Machine-learning estimates for materials that may not exist.

Within ML-r2SCAN+rVV10, Mg6N2Te3 (#167) is found to have a predicted electronic band gap of 2.16 eV.

Within ML-r2SCAN, the (110) MgRh6Nb4 surface (#15) is found to have a γ_surf of 2.20 J m⁻².

Within ML-r2SCAN, NiP deposited on H-terminated diamond(001) is found to have an interfacial energy σ of 1.53 J m⁻².

the (110) Ba5Tl3O surface (#129) was studied in ML-r2SCAN, where its workfunction equals 2.51 eV.

Al0.625Ga0.375N/Cd0.125Zn0.875O on ZnO(10−10) was studied in ML-HSE06 + spin-orbit coupling (remark: this method failed a lab check), where its conduction-band edge of the second layer above that of the first layer equals -1.19 eV.

La2Pu2Np2Co2Br3 (P-6m2) was studied in ML-r2SCAN+D4, where its G equals 22.9 GPa.

the (10-1) Ca3Mg2Ge4 surface (#12) was studied in ML-r2SCAN, where its workfunction equals 3.30 eV.

Within ML-HSE06, BaGaH5 (P21) is found to have a predicted electronic band gap of 4.18 eV.

Within an ML model of a dielectric-dependent hybrid + spin-orbit coupling, the interface of Ba0.5Sr0.5Zr0.5Sn0.5O3 with Ba0.5Pb0.5Zr0.5Hf0.5O3 on Ba0.5Pb0.5Zr0.5Hf0.5O3(001) (remark: this method failed a lab check) is found to have a conduction-band edge of the second layer above that of the first layer of -1.09 eV.

Within ML-RPBE, the (210) surface of SrGa2P2 (P2/m) is found to have a RPBE adsorption energy of H of 0.29 eV.

the interface of PbGe0.5Hf0.5O3 with Ca0.5Ba0.5SnO3 on LaScO3(001) was studied in an ML model of a dielectric-dependent hybrid + spin-orbit coupling (remark: this method failed a lab check), where its conduction-band edge of the second layer above that of the first layer equals -0.70 eV.

Within ML-r2SCAN+rVV10, the (312) Rb2IrCl5 surface (#107) is found to have a γ_surf of 0.26 J m⁻².